Estimates for ideal, clean interfaces

a Ga(010) coating on WB(112) was studied in ML-estimated r2SCAN+rVV10 (remark: this method has passed no lab check, and failed one on pairs that react), where its reversible work per unit area to separate the interface into two free surfaces equals 2.5 J m⁻². hexagonal Sr(10-11) on top of rhombohedral AlF₃(11-20) was studied in ML-estimated r2SCAN+rVV10 (remark: this method failed a lab check: work of separation), where its work per unit area to separate the interface into two free surfaces equals 0.94 J m⁻². Within ML-estimated r2SCAN+rVV10, cubic CdF₂(110) on top of orthorhombic Ta₃N₅(001) is found to have a work per unit area to separate the interface into two free surfaces of 1.94 J m⁻². Within ML-estimated r2SCAN+rVV10, P42/mnm SnO2(101) on P3121 Te(10-10) is found to have a work per unit area to separate the interface into two free surfaces of 0.46 J m⁻². Within ML-estimated r2SCAN+rVV10, monoclinic LaNbO₄(110) on top of trigonal TiS₂(0001) is found to have a work per unit area to separate the interface into two free surfaces of 0.48 J m⁻². Within ML-estimated r2SCAN+rVV10, Pm-3m FeRh(110) on I41/amd Mo2N(101) is found to have a work per unit area to separate the interface into two free surfaces of 4.37 J m⁻². tetragonal NbP(001) on top of rhombohedral IrF₃(10-14) was studied in ML-estimated r2SCAN+rVV10 (remark: this method failed a lab check: work of separation), where its work per unit area to separate the interface into two free surfaces equals 4.23 J m⁻². Within ML-estimated r2SCAN+rVV10, hexagonal Ti₃Se₄(10-10) on top of orthorhombic PtO₂(010) (remark: this method failed a lab check: work of separation) is found to have a work per unit area to separate the interface into two free surfaces of 2.6 J m⁻². cubic LaBi(100) on top of hexagonal Tb(10-11) was studied in ML-estimated r2SCAN+rVV10, where its work per unit area to separate the interface into two free surfaces equals 1.49 J m⁻². Within ML-estimated r2SCAN+rVV10, R-3m PdCoO2(01-12) on F-43m CdTe(110) (remark: this method failed a lab check: work of separation) is found to have a work per unit area to separate the interface into two free surfaces of 0.59 J m⁻². Within ML-estimated r2SCAN+rVV10, cubic ZnS(110) on top of monoclinic LaTaO₄(100) is found to have a work per unit area to separate the interface into two free surfaces of 0.87 J m⁻². Within ML-estimated r2SCAN+rVV10, tetragonal Zr₉S₂(001) on top of cubic ZnAl₂S₄(100) (remark: this method failed a lab check: work of separation) is found to have a work per unit area to separate the interface into two free surfaces of 2.99 J m⁻².